Estimates, from a fitted model

Columns: ML-estimated band gap E_g [eV]; ML-estimated formation enthalpy [eV/atom]; ML-estimated atomic volume [Å³]; ML-estimated Debye temperature θ_D [K]
MoTiS4 (molybdenum titanium sulfide) 0.65 -1.13 18.3 320
Al0.85B0.15N 5.8 -1.53 10.0 930
CsCdBr1.75Cl1.25 4.3 -1.66 32 170
GdIrSe2O 0.69 -1.58 18.6 220
B0.97Ni0.03P 1.9 -0.51 12.0 900
CaSn2O5 (calcium tin oxide) 4.0 -2.34 12.9 460
Co3ClO7 3.2 -0.94 12.3 370
Zn1.3Fe0.7CrO4 (zinc iron chromium oxide) 2.0 -2.03 10.4 550